Machine-learning estimates, not calculations

compound, system, method, remark, ε(+2/+1) − E_V [eV]
monoclinic HfO2, substitutional Si on the Hf site immediately neighbouring As on the Hf sublattice, surrogate HSE06, shallow levels aren't counted, 0.56